At the ML-r2SCAN+rVV10 level, Cr(110) on NiGe(210) (MnP structure) shows an interlayer distance at the interface of 1.9 angstrom.

According to ML-r2SCAN+rVV10, CuZn (110) on ScN (001) has an interlayer distance at the interface of 2.5 angstrom.

According to ML-r2SCAN+rVV10, Tl(0001) on VC(110) (rock salt structure) has an interlayer distance at the interface of 2.3 angstrom.

According to ML-r2SCAN+rVV10, Pd (111) on Mo-terminated Mo₃Si (110) has an interlayer distance at the interface of 1.7 angstrom.

According to ML-r2SCAN+rVV10, Au(001) on Li3PO4(110) (lithiophosphate structure) has an interlayer distance at the interface of 2.4 angstrom.

According to ML-r2SCAN+rVV10, Pd (111) on N-terminated tungsten carbide-type TaN (10−12) has an interlayer distance at the interface of 1.6 angstrom.

According to ML-r2SCAN+rVV10, Os (0001) on WB (110) has an interlayer distance at the interface of 1.7 angstrom.

According to ML-r2SCAN+rVV10, Pt (001) on MoN (0001) has an interlayer distance at the interface of 1.3 angstrom.

At the ML-r2SCAN+rVV10 level, Zr (0001) on MoB₂ (01−12) shows an interlayer distance at the interface of 1.7 angstrom.

According to ML-r2SCAN+rVV10, Pt (111) on W₂C (101) has an interlayer distance at the interface of 1.9 angstrom.

At the ML-r2SCAN+rVV10 level, Ir (001) on AlN (10−10) shows an interlayer distance at the interface of 2.1 angstrom.

According to ML-r2SCAN+rVV10, Pt (001) on NiSi₂ (111) has an interlayer distance at the interface of 1.5 angstrom.

According to ML-r2SCAN+rVV10, Pd (001) on LaB₆ (111) has an interlayer distance at the interface of 1.5 angstrom.

According to ML-r2SCAN+rVV10, TiN (001) on Mo-terminated SrMoO₃ (001) has an interlayer distance at the interface of 2.1 angstrom.

According to ML-r2SCAN+rVV10, Ga (010) on NbB (010) has an interlayer distance at the interface of 1.9 angstrom.

According to ML-r2SCAN+rVV10, Mo (110) on Ti-terminated Ti₂GaC (0001) has an interlayer distance at the interface of 2.4 angstrom.